{"formula": "amorphous Y–Si–O–N (20.8 at.% Y, 19.2 at.% Si, 40.8 at.% O and 19.2 at.% N)", "xc": "an ML model of a learned potential", "dens. [g cm⁻³]": 4.18}
{"formula": "amorphous GeAsTeSeS (atomic ratio Ge:As:Te:Se:S = 30:5:14:38:13)", "xc": "an ML model of a learned potential", "dens. [g cm⁻³]": 4.15}
{"formula": "amorphous GeSbSe (atomic ratio Ge:Sb:Se = 29:23:48)", "xc": "an ML model of a learned potential", "dens. [g cm⁻³]": 4.96}
{"formula": "amorphous Al60Sb24Y16 oxide", "xc": "an ML model of a learned potential", "dens. [g cm⁻³]": 3.91}
{"formula": "amorphous Si–Mg–Sc–O–N (21.4 at.% Si, 10.9 at.% Mg, 8.1 at.% Sc, 47.1 at.% O and 12.5 at.% N)", "xc": "an ML model of a learned potential", "dens. [g cm⁻³]": 2.90}
{"formula": "amorphous Si–Al–O–N (25.6 at.% Si, 11.5 at.% Al, 51.5 at.% O and 11.3 at.% N)", "xc": "an ML model of a learned potential", "dens. [g cm⁻³]": 2.55}
{"formula": "amorphous GaAsTe (atomic ratio Ga:As:Te = 15:34:51)", "xc": "an ML model of a learned potential", "dens. [g cm⁻³]": 5.21}
{"formula": "amorphous SbSe (atomic ratio Sb:Se = 37:63)", "xc": "an ML model of a learned potential", "dens. [g cm⁻³]": 5.19}
{"formula": "amorphous Ge30Ga16S19Se35", "xc": "an ML model of a learned potential", "dens. [g cm⁻³]": 4.32}
{"formula": "amorphous GeSiAsS (atomic ratio Ge:Si:As:S = 18:17:18:47)", "xc": "an ML model of a learned potential", "dens. [g cm⁻³]": 2.74}
{"formula": "amorphous AsSe (atomic ratio As:Se = 62:38)", "xc": "an ML model of a learned potential", "dens. [g cm⁻³]": 4.34}
{"formula": "amorphous AsSbSe (atomic ratio As:Sb:Se = 13:24:63)", "xc": "an ML model of a learned potential", "dens. [g cm⁻³]": 4.86}